According to ML-HSE06 + spin-orbit coupling, In0.875Al0.125P/GaAs0.0625Sb0.9375 on GaSb(110) (remark: this method failed a lab check) has a valence band step from the second layer to the first layer of -0.86 eV.